Throughout this document, values are a machine-learned model's estimates of what the named functional would produce, not calculations or measurements. Some random noise has been added.

Surrogate HSE06 hybrid DFT binding energy for neutral pair from neutral constituents (isolated defects minus complex) for O on Ge's site next to interstitial O in zinc-blende SiGe (F-43m, an ordered alloy): 2.5 eV.
The surrogate r2SCAN meta-GGA result for the dopant segregation energy (best interface site relative to the semiconductor interior, negative if the interface is preferred) of antimony at a site normally held by Si sitting between the ZrH film and the Si(110) surface (remark: an idealized interface) is about -0.7 eV.
Property: binding energy of the complex (positive if bound) for neutral defects; system: a pair made of a tantalum substitutional on silicon and interstitial vanadium in zincblende Si0.5Ge0.5 (F-43m, cubic, ordered alloy); surrogate HSE06 hybrid DFT value: 1.86 eV.
The surrogate HSE06 hybrid DFT data give the binding energy (positive if they attract) (between neutral defects) for the (Mn_i–Na_i) defect complex in zinc-blende GaSb (F-43m) as about 0.88 eV.
Result for a defect pair of Ga on the Sn site and Li in an interstitial position in α-tin(II) oxide, surrogate HSE06 hybrid DFT level, pairing energy for neutral defects (> 0 is attractive): 1.58 eV.
Density functional theory with surrogate HSE06 hybrid DFT puts the pair binding energy (positive means attraction) for neutral pair from neutral constituents for P on Ge's site next to interstitial B in zinc-blende SiGe (F-43m, an ordered alloy) at 1.8 eV.
